Provenance: each value below was estimated by a machine-learned model emulating the named method, and none was calculated or measured. Some random noise has been added.

In the estimated HSE06 description of the Fe_i defect and C occupying one O site side by side in Y2O3 (Ia-3), the neutral complex binding energy is 5.7 eV.
According to estimated HSE06, the pair stabilization energy (energy saved by combining two neutral defects into a neutral complex) for interstitial Ni captured by a vacancy left by a missing Al atom in AlN equals 9.0 eV.
For the relaxed work of separation for Co(0001) deposited over Mn impurities at 1.1e15 cm⁻² on rock salt-type TiC(110) (remark: this method has passed no lab check, and failed one on pairs that react), the estimated r2SCAN+rVV10 value is 3.9 J/m2.
At the estimated r2SCAN level, the interfacial dopant segregation energy for an interface between CuTe and Si(110) containing the N-on-Si substitution (remark: an idealized interface) is about -3.60 eV.
For the nearest-neighbour configuration of an interstitial Mn atom and an extra vanadium atom between lattice sites in silicon (remark: all defects neutral), we find the estimated HSE06 defect-pair binding energy to be 1.2 eV.
The entry for an interstitial Hf atom and Fe at an interstitial site side by side in Ge (Fd-3m) records the estimated HSE06 binding energy (cost of moving the two defects far apart, all species neutral) as 1.9 eV.
Here the work of separation (relaxed separated slabs minus the joined interface, per unit area, with the impurity on its preferred side) for Ag(111) on Ru-ended caesium chloride-type RuSi(111) with 3.4 N atoms per square nanometre where the two meet (remark: not checked against measurements) is given by estimated r2SCAN as 1.74 J/m2.
With estimated r2SCAN, the segregation energy (final minus initial energy as the dopant leaves the semiconductor interior for the best interface site) for Pt at an interstitial site at the TaGe2/Si(001) interface (remark: an idealized interface) is -2.1 eV.
For a substitutional Mg atom in the interfacial region of YGa2/SiGe(001) (remark: an idealized interface), the segregation energy per atom (most stable interface position minus a position inside the semiconductor) expected from estimated r2SCAN is -1.6 eV.
In estimated r2SCAN, the best-site segregation energy (interface minus semiconductor interior) associated with N occupying one Si site at the plane of contact between La and Si(001) (remark: an idealized interface) is about -3.5 eV.
Property: binding energy (cost of moving the two defects far apart, all species neutral); system: one Cd atom in place of a host Ga atom as a nearest neighbour of one Li atom in an interstitial position in In0.5Ga0.5As, with In and Ga in alternate (001) planes (the real alloy is mostly random); estimated HSE06 value: about 1.2 eV.
The table lists the estimated HSE06 pair binding energy (energy of the isolated neutral defects minus that of the neutral pair) for Si2N2O (Cmc21) containing the H-on-O substitution and an extra Mo atom between lattice sites as nearest neighbours as 3.51 eV.
Estimated r2SCAN interface segregation energy for one Sc atom in an interstitial position in the interfacial region of amorphous Ga0.9Al0.1O1.5/Si(001) (remark: an idealized interface; a learned potential made the glass): -3.86 eV.
Q: What is the estimated r2SCAN interfacial segregation energy (energy at the preferred interface site, taking the semiconductor interior as zero) for the Nb3Ge (A15)/Si(111) interface with one Nb atom in an interstitial position (remark: an idealized interface)? A: -2.80 eV.
Estimated HSE06 | the Fe_i defect in the first coordination shell of one Se atom in place of a host O atom in rutile TiO2 | neutral-pair binding energy | about -0.1 eV
According to estimated r2SCAN, the interfacial segregation energy (energy at the preferred interface site, taking the semiconductor interior as zero) for Se at a site normally held by Si at the interface of Si(001) with an overlayer of amorphous Ta0.7La0.3O2.2 (remark: an idealized interface; a learned potential made the glass) equals about -0.76 eV.
Turning to an interstitial Na atom at the NbIr/Si(110) interface (remark: an idealized interface), the estimated r2SCAN interface segregation energy (referenced to the dopant inside the semiconductor, negative if the best interface site attracts it) amounts to -1.7 eV.
